Learned estimates of DFT results for real and hypothetical materials (not first-principles results)

Within ML-r²SCAN+rVV10 with HSE06 band edges, the interface between Rh(001) and CuAlO₂(01−12) is found to have an electron barrier of 2.1 eV.
Within ML-r²SCAN+rVV10 with HSE06 band edges, the interface between Au(001) and LaPO₄(010) is found to have an electron barrier of 4.3 eV.
the interface between Os(0001) and α-cristobalite-type SiO₂(101) was studied in ML-r²SCAN+rVV10 with HSE06 band edges, where its electron barrier equals 4.0 eV.
the interface between Sn(100) and BeAl₂O₄(100) was studied in ML-r²SCAN+rVV10 with HSE06 band edges, where its electron barrier equals 5.0 eV.